Properties predicted by machine learning for real and hypothetical materials (not simulated directly):

MoN(10$\bar{1}$1) [P6$_{3}$mc] with a ZnSe(100) [F$\bar{4}$3m] overlayer, coincidence cell 3 by ML-r2SCAN+rVV10 (remark: this method failed a lab check) => separation work 1.80 J m-2